Surrogate-model predictions

- P42/nmc HfO2(001) on Fm-3m RbCl(100): ML-estimated r2SCAN+rVV10 separation work 0.34 J/m^2
- SiO₂ (100) (I4̄2d) deposited on tetragonal BaSe₃ (001): ML-estimated r2SCAN+rVV10 separation work 1.6 J/m^2
- Fm-3m Co2MnSn(110) on I41/amd Mo2N(001): ML-estimated r2SCAN+rVV10 separation work 3.45 J/m^2
- P63/mmc Cd(0001) on Pmmn TaNi3(010): ML-estimated r2SCAN+rVV10 separation work 2.9 J/m^2
- β-Mn-type Mo₃Al₂C (110) deposited on α-Al (110): ML-estimated r2SCAN+rVV10 separation work 3.2 J/m^2
- fcc Rh (100) deposited on rock-salt ThP (100): ML-estimated r2SCAN+rVV10 separation work 3.86 J/m^2
- hexagonal LaCu₂ (101̄0) deposited on orthorhombic ScAlN₂ (110) [wurtzite (10-10)]: ML-estimated r2SCAN+rVV10 (remark: this method failed a lab check: work of separation) separation work 1.9 J/m^2
- Ag (111)–Ta-terminated Ta₂AlC (0001) interface: ML-estimated r2SCAN+rVV10 (remark: this method has passed no lab check, and failed one on pairs that react) ideal work of separation (W_sep) 3.14 J/m^2
- orthorhombic Nb₂C (100) deposited on tetragonal Ba₂TiSi₂O₈ (110): ML-estimated r2SCAN+rVV10 (remark: this method failed a lab check: work of separation) separation work 2.42 J/m^2
- Pm-3n Mo3Si(110) on Fm-3m LiI(110): ML-estimated r2SCAN+rVV10 (remark: this method failed a lab check: work of separation) separation work 1.01 J/m^2
- tetragonal TiAl (110) deposited on cubic InP (100): ML-estimated r2SCAN+rVV10 (remark: this method failed a lab check: work of separation) separation work 2.7 J/m^2
- V (110)–CaMoO₄ (001) interface: ML-estimated r2SCAN+rVV10 (remark: this method failed a lab check: a work of adhesion's change between two substrates) ideal work of separation (W_sep) 2.57 J/m^2
- orthorhombic CaAg (111) deposited on hexagonal AlB₂ (0001): ML-estimated r2SCAN+rVV10 separation work 2.23 J/m^2
- orthorhombic Ir₃Si₄ (100) deposited on rhombohedral Ca₂PI (0001): ML-estimated r2SCAN+rVV10 (remark: this method failed a lab check: work of separation) separation work 0.36 J/m^2
- cubic BaNbO₃ (100) deposited on perovskite KTaO₃ (100): ML-estimated r2SCAN+rVV10 (remark: this method failed a lab check: work of separation) separation work 1.36 J/m^2
- Pm-3m RuAl(100) on I4/mmm Ba2ZrS4(001): ML-estimated r2SCAN+rVV10 (remark: this method failed a lab check: work of separation) separation work 1.86 J/m^2